Properties predicted by machine learning for materials that may not exist (not simulated directly).

MgV₂O₆ (C2/m), interstitial H atom by ML-DD-RSH-CAM (remark: further charges may be stable) -> transition level above valence band (+1/0) 2.3 eV
K3Mg4Zr3F23 (C2/c), F vacancy by ML-PBE0 (remark: further charges may be stable) -> transition level above valence band (+1/0) 7.8 eV
Cs₂Te₃ (Cmc2₁), Cl substitutional on Te by ML-HSE06 (remark: further charges may be stable) -> transition level above valence band (+1/0) 0.6 eV
BaAgSb (P63/mmc), Lu on Ag's site by ML-HSE06 (remark: further charges may be stable) -> transition level above valence band (+1/0) 0.5 eV
GaS (P6₃/mmc), I substitutional on S by ML-HSE06 (remark: further charges may be stable) -> transition level above valence band (+1/0) 1.9 eV
Ag₂HgGeTe₂S₂ (C2), interstitial H atom by ML-r2SCAN+rVV10 with HSE06 band edges (remark: further charges may be stable) -> transition level above valence band (+1/0) 0.8 eV
Sr3NpO6 (R-3), Np vacancy by ML-r2SCAN with HSE06 band edges (remark: further charges may be stable) -> transition level above valence band (+1/0) 1.5 eV
C₁₂H₁₅Cl₂O₄P (P2₁), antisite P on the Cl sublattice by ML-HSE06 (remark: further charges may be stable) -> transition level above valence band (+1/0) 1.5 eV
Al₆WO₁₂ (R3̄), O vacancy defect by ML-DD-RSH-CAM (remark: further charges may be stable) -> transition level above valence band (+1/0) 5.1 eV
Li₂In₄TeSe₂S₆ (Cmc2₁), Te self-interstitial by ML-DD-RSH-CAM (remark: further charges may be stable) -> transition level above valence band (+1/0) 1.1 eV
Ga₈As₇P (F4̄3m), interstitial Li atom by ML-r2SCAN+rVV10 with HSE06 band edges (remark: further charges may be stable) -> transition level above valence band (+1/0) 1.5 eV
ZrPbO₄ (I4₁/a), O self-interstitial by ML-r2SCAN with HSE06 band edges (remark: further charges may be stable) -> transition level above valence band (+1/0) 1.4 eV